Machine-learning estimates for possibly hypothetical materials

hexagonal Sc₆Si₂C (P-62m) by ML-DFT (PBEsol) → resistivity at 300 K 77 μΩ cm
monoclinic GeB₂PbSe₂S₃ (P2/c) by ML-r2SCAN meta-GGA → electronic permittivity 7.21